Surrogate-model predictions

film of Rh(100) [Fm3̄m] on YPt₂(100) [Fd3̄m] | ML-estimated r²SCAN+rVV10 | work of separation (WoS): 4.3 J/m^2